Task: estimate the ML-r2SCAN result for Ag1 Pb1 Sm1 (P6₃mc) (remark: 4f levels left out).
Answer: estimated electronic band gap 0.0 eV

Task: estimate the ML-r²SCAN with HSE06 band edges result for a substitutional Y impurity at the Sr site in SrNb₂O₆ (strontium metaniobate) (Pbam) (under the most favorable growth conditions for the defect) (remark: further charges may be stable).
Answer: formation energy with the Fermi level at midgap -1.1 eV

Task: estimate the ML-r²SCAN+rVV10 with HSE06 band edges result for Pt3Sn(111) on Y2SiO5(001) (X2 oxyorthosilicate structure).
Answer: n-type Schottky barrier 3.9 eV

Q: What does ML-r²SCAN with hybrid band edges give for amorphous Hf0.8Al0.2O1.16N0.5 on 4H-SiC (remark: a learned potential made the glass; this method failed a lab check)?
A: The conduction band discontinuity ΔE_c (positive if higher in Hf₀.₈Al₀.₂O₁.₁₆N₀.₅) is 0.3 eV.

Q: What does ML-r²SCAN+rVV10 give for Co1 N5 Sr3 (102) (I4/mcm)?
A: The surface energy γ is 1.0 J/m2.

Q: What does ML-r²SCAN+rVV10 give for the (110) surface of TlNdGe2S7 (P21/c)?
A: The surface energy γ is 0.5 J/m2.

Task: estimate the ML-r²SCAN+rVV10 result for amorphous 38.9B₂O₃–37.5SiO₂–23.6ZnO (mol%) (remark: a learned potential made the glass).
Answer: volumetric mass density 2.5 g/cm^3

Task: estimate the ML-r²SCAN+rVV10 with HSE06 band edges result for Al (111) [Fm3̄m] deposited on ZrO₂ (110) [Pca2₁] (remark: this method failed a lab check).
Answer: n-type Schottky barrier 1.1 eV

Q: What does ML-r2SCAN give for Co1 Lu2 (332) (I4/mcm)?
A: The surface energy γ is 1.2 J/m2.

Q: What does ML-HSE06 + SOC give for the interface of In₀.₈₁₂₅Al₀.₁₂₅Ga₀.₀₆₂₅As with In₀.₃₇₅Ga₀.₆₂₅As₀.₂₅P₀.₇₅ on InP(001) (remark: this method failed a lab check)?
A: The valence band discontinuity ΔE_v (positive if higher in In₀.₈₁₂₅Al₀.₁₂₅Ga₀.₀₆₂₅As) is 0.1 eV.

Task: estimate the ML-r2SCAN result for a-Al₀.₆₂Si₀.₂₄Y₀.₁₄O₁.₂₁₉N₀.₂₆₈ (remark: a learned potential made the glass).
Answer: formation energy -2.8 eV atom⁻¹

Q: What does ML-r²SCAN+rVV10 give for Cu1 Ga1 In1 Li1 Te4 (I4̄)?
A: The hole effective mass is 0.6 m_e.